In4Ga5Sb6P3 [I-42m], at 300 K; ML-r2SCAN+rVV10; kL (no isotope scattering) 11.6 W m⁻¹ K⁻¹